| compound | space group | theory | remark | result |
|---|---|---|---|---|
| LaAl0.25Lu0.75O3/PbHfO3 interface, strained to KTaO3 (001) | - | an ML model of a dielectric-dependent hybrid + spin-orbit coupling | this method failed a lab check | electron barrier from the first layer into the second -3.11 eV |
| Zn4IrNi3 | No. 123 | ML-DFT-r2SCAN | - | phonon-limited resistivity at 300 K 6.8 μΩ cm |